These calculated values have been blurred a little, so none is exact.

Modelling the Si0.5Ge0.5/Ge(001) heterojunction with an interfacial Ge or Si atom replaced by Zn (impurity sheet density 1.55×10¹⁴ cm⁻²) (remark: the alloy is an ordered stand-in) with approximate r2SCAN meta-GGA, one finds that the impurity segregation energy (interface minus bulk Si0.5Ge0.5) is about -0.37 eV.
What does approximate r2SCAN meta-GGA give for the impurity segregation energy (interface minus bulk GaAs) of Sc_Al or Sc_Ga at the Al0.25Ga0.75As/GaAs(001) interface (impurity sheet density 1.56×10¹⁴ cm⁻²)? about -0.1 eV.
For reference, the approximate r2SCAN meta-GGA segregation energy from bulk Si for substitutional B on Ge or Si sites at the Ge/Si(110) interface (impurity sheet density 1.59×10¹⁴ cm⁻²) is about -0.4 eV.
We report the approximate r2SCAN meta-GGA impurity segregation energy (interface minus bulk GaN) for interstitial F at the In0.25Ga0.75N/GaN(0001) interface (impurity sheet density 0.95×10¹⁴ cm⁻²) as about -0.54 eV.
For substitutional Tl on Ge or Si sites at the Si0.5Ge0.5/Si(111) interface (impurity sheet density 0.65×10¹⁴ cm⁻²) (remark: the alloy is an ordered stand-in), the segregation energy from bulk Si expected from approximate r2SCAN meta-GGA is about -0.2 eV.
With approximate HSE06 hybrid DFT, the impurity segregation energy (interface minus bulk Al0.25Ga0.75As) for C in place of As at the interface of Al0.25Ga0.75As on GaAs(001) (1.56×10¹⁴ per cm²) is -0.04 eV.
The approximate r2SCAN meta-GGA value of the impurity segregation energy (interface minus bulk GaSb) for InAs on (001) GaSb with Al substitution for Ga at the interface (impurity sheet density 1.33×10¹⁴ cm⁻²) is about 0.0 eV.
The impurity segregation energy (interface minus bulk GaAs) obtained with approximate r2SCAN meta-GGA for Si_Al or Si_Ga at the Al0.25Ga0.75As/GaAs(001) interface (impurity sheet density 1.56×10¹⁴ cm⁻²) is about 0.01 eV.
The approximate r2SCAN meta-GGA result for the impurity segregation energy (interface minus bulk Al0.25Ga0.75As) of Te in place of As at the interface of Al0.25Ga0.75As on GaAs(001) (1.56×10¹⁴ per cm²) is about -0.01 eV.
The approximate r2SCAN meta-GGA prediction for the impurity segregation energy (interface minus bulk GaAs) of F as an interstitial at the interface of Al0.25Ga0.75As on GaAs(001) (1.56×10¹⁴ per cm²) is -0.58 eV.
When the Si0.75Ge0.25/Si(110) heterojunction with O incorporated interstitially at the interface (impurity sheet density 1.19×10¹⁴ cm⁻²) (remark: the alloy is an ordered stand-in) is treated with approximate r2SCAN meta-GGA, the impurity segregation energy (interface minus bulk Si0.75Ge0.25) is -0.04 eV.
